Predictions of a model fitted to DFT.

VAg2RbSe3S [C2, monoclinic] was studied in ML-r²SCAN and PBEsol+U, where its high-frequency dielectric constant equals 7.21.

Within ML-r2SCAN, Ra2SiO4 [Pnma, orthorhombic] is found to have a high-frequency dielectric constant of 3.40.

Within ML-r2SCAN, RbTlAs2O6 [Pm] is found to have an electronic part of the relative permittivity at the r²SCAN level of 2.95.

Within ML-HSE06, Ba3MoP4 [C2/c] is found to have a high-frequency dielectric constant of 8.7.